Machine-learning estimates, not calculations

Calculations on the cubic Na (110)/triclinic Ca2V2O7 (101) interface with ML-estimated r2SCAN+rVV10 (remark: this method failed a lab check: work of separation) yield a work of separation of 1.09 J m⁻².

With ML-estimated r2SCAN+rVV10, we obtain for the hexagonal Ti2InN (0001)/orthorhombic CaCl2 (100) interface (remark: this method failed a lab check: work of separation) a work of separation of 1.14 J m⁻².

With ML-estimated r2SCAN+rVV10, we obtain for Fm-3m Ac(111) on Pnma SrZnO2(001) (remark: this method failed a lab check: work of separation) a work of separation of 1.48 J m⁻².

With ML-estimated r2SCAN+rVV10, we obtain for a CuPd (110)/K-terminated KMgF3 (001) stack (remark: this method failed a lab check: a work of adhesion's change between two substrates) a work of separation of 0.38 J m⁻².

With ML-estimated r2SCAN+rVV10, we obtain for the cubic TbHg (110)/cubic Cu3Au (100) interface a work of separation of 2.76 J m⁻².

With ML-estimated r2SCAN+rVV10, we obtain for an Y (0001)/TaC (110) stack (remark: this method has passed no lab check, and failed one on pairs that react) a work of separation of 4.65 J m⁻².

With ML-estimated r2SCAN+rVV10, we obtain for Fm-3m Ir2P(111) on P-3m1 ZrTe2(0001) a work of separation of 1.52 J m⁻².

Calculations on Pbca PdSe2(001) on Cmme Pb2OClF(010) with ML-estimated r2SCAN+rVV10 yield a work of separation of 0.32 J m⁻².

With ML-estimated r2SCAN+rVV10, we obtain for the cubic ZnSe (111)A/trigonal SrMg2As2 (0001) interface a work of separation of 0.73 J m⁻².

Calculations on P42/mnm MnF2(110) on P42/mnm SnO2(110) with ML-estimated r2SCAN+rVV10 yield a work of separation of 1.94 J m⁻².

With ML-estimated r2SCAN+rVV10, we obtain for Cmcm TiSi2(010) on Pm-3m ScPt3(100) a work of separation of 4.32 J m⁻².

With ML-estimated r2SCAN+rVV10, we obtain for the tetragonal Fe2B (001)/tetragonal Zr3GeO8 (001) interface (remark: this method failed a lab check: work of separation) a work of separation of 2.32 J m⁻².

Calculations on the hexagonal Ti (10-11)/orthorhombic InGaN2 (100) [wurtzite (11-20)] interface with ML-estimated r2SCAN+rVV10 (remark: this method failed a lab check: work of separation) yield a work of separation of 3.91 J m⁻².

Calculations on the cubic ScAs (100)/cubic Mo (111) interface with ML-estimated r2SCAN+rVV10 yield a work of separation of 2.5 J m⁻².

Calculations on the cubic YPt2 (110)/orthorhombic Ca2SnO4 (101) interface with ML-estimated r2SCAN+rVV10 (remark: this method failed a lab check: work of separation) yield a work of separation of 1.59 J m⁻².

Calculations on Sr(111) on ZrN(001) (rock salt structure) with ML-estimated r2SCAN+rVV10 (remark: this method has passed no lab check, and failed one on pairs that react) yield a work of separation of 1 J m⁻².

Calculations on Pm-3m TbMg(100) on Pm-3m TbHg(100) with ML-estimated r2SCAN+rVV10 yield a work of separation of 3.15 J m⁻².

With ML-estimated r2SCAN+rVV10, we obtain for the hexagonal LaCu2 (10-10)/cubic K (110) interface a work of separation of 0.97 J m⁻².

With ML-estimated r2SCAN+rVV10, we obtain for the cubic Sr3SnO (100)/orthorhombic FeSe2 (010) interface (remark: this method failed a lab check: work of separation) a work of separation of 1.8 J m⁻².

With ML-estimated r2SCAN+rVV10, we obtain for a Ti (0001)/Li2SiO3 (100) stack (remark: this method failed a lab check: a work of adhesion's change between two substrates) a work of separation of 1 J m⁻².

Calculations on the monoclinic Cu6Sn5 (110)/hexagonal YCu5 (10-10) interface with ML-estimated r2SCAN+rVV10 yield a work of separation of 2.71 J m⁻².

With ML-estimated r2SCAN+rVV10, we obtain for the trigonal Ta2N (0001)/trigonal SrZn2P2 (0001) interface (remark: this method failed a lab check: work of separation) a work of separation of 2.67 J m⁻².

Calculations on the cubic ZrRh3 (100)/rhombohedral Ca2AsI (10-14) interface with ML-estimated r2SCAN+rVV10 (remark: this method failed a lab check: work of separation) yield a work of separation of 1.91 J m⁻².

With ML-estimated r2SCAN+rVV10, we obtain for the cubic Mo3Ga (110)/hexagonal MgMoN2 (0001) interface (remark: this method failed a lab check: work of separation) a work of separation of 3.06 J m⁻².